| compound | space group | case | method | remark | result |
|---|---|---|---|---|---|
| crystalline Y on amorphous HfSiO4 with 7 O/nm² between them | - | - | ML-DFT (r2SCAN) | a learned potential made the glass; this method failed a lab check | effective metal work function 3.62 eV |
| Sr6Al3GaO12 | Pnma | - | ML-r2SCAN+U | without LO-TO splitting | highest Γ-point phonon frequency 875 cm⁻¹ |
| Cr<sub>5</sub>MnGa<sub>6</sub> | Cmcm | - | ML-DFT (r2SCAN) | - | ΔE<sub>f</sub> -0.11 eV atom⁻¹ |
| OsTc7N4 | P63/mmc | (0001) surface | an ML model of the study of adsorption in HSE06 (starting from r2SCAN's structures) | - | ΔE_F* (HSE06) -0.06 eV |
| a-HfO<sub>2</sub> deposited on SiGe | - | - | ML-r2SCAN with hybrid band edges | a learned potential made the glass; this method failed a lab check | ΔE<sub>c</sub> (HfO<sub>2</sub> relative to SiGe) 2.03 eV |
| a-Si<sub>0.64</sub>Nb<sub>0.36</sub>O<sub>0.81</sub>N<sub>0.913</sub> | - | - | ML-r2SCAN with HSE06's shift | a learned potential made the glass; this method failed a lab check | predicted Tauc gap 3.26 eV |
| La<sub>4</sub>Au<sub>2</sub>In<sub>5</sub> | P2/m | - | ML-DFT (r2SCAN) | - | G 24.6 GPa |
| K<sub>3</sub>BAs<sub>2</sub> | C2/c | - | ML-r2SCAN+rVV10 | - | effective mass of electrons 0.69 m0 |